Estimates, from a fitted model

For each compound: ML-estimated work function [eV]; ML-estimated θ_D [K]; ML-estimated polycrystalline shear modulus [GPa]
PB2 5.36, 987, 145
SbTe2 5.08, 157, 16.0
BaOs2As2 (barium osmium arsenide) 2.71, 251, 46.6
Ni2Au 4.94, 290, 56
TlBi0.7Sb0.3Te2 4.75, 159, 20.1
P-3m1 SnSe0.2S1.8 5.06, 226, 21.7
La0.29Sr0.71B6 (lanthanum strontium boride) 2.53, 823, 132
Ti0.9Ga0.1 4.11, 406, 51
Ba-Al compound BaAl6 3.23, 401, 36.5
Ca0.5Ce0.5B6.2 (calcium cerium boride) 2.81, 837, 136
Fe-Pd compound FePd2 4.61, 316, 61
CaSe3Si 4.78, 235, 17.8
K4Tl9O9 (potassium thallium oxide) 4.14, 156, 12.2
CH6NSiI3 4.74, 158, 5.3
CsRhV2O7 (cesium rhodium vanadium oxide) 5.02, 317, 28.1
Pr0.2Gd0.8B5.87 (praseodymium gadolinium boride) 3.29, 625, 101
La-Er compound LaEr 3.14, 158, 19.6
Mg0.4Mn1.6Te3O8 5.13, 290, 25.7
BiClSe 5.16, 149, 12.7
Zr5Ge4 (zirconium germanide) 4.01, 379, 81
P0.08Ge0.92 4.74, 336, 44.1
LuScO3 (lutetium scandium oxide) 4.11, 492, 92
CH6NGeCl3 4.98, 213, 5.2
CNNiS 5.25, 303, 23.9
Pr-Ti compound PrTi6 3.59, 320, 36.8
Bi2Te2.4O0.6 4.87, 154, 19.7
Pnma Sr3Ge0.41Bi2.59Se8 4.64, 194, 20.2
Cs2AgBiBr5.9I0.1 4.98, 136, 8.9
Au0.96Ni0.04 5.26, 168, 29.0
W-Co compound W0.9Co0.1 4.73, 360, 144
SnAgTeF 4.91, 161, 13.7
NB4.872K1.218 2.45, 776, 81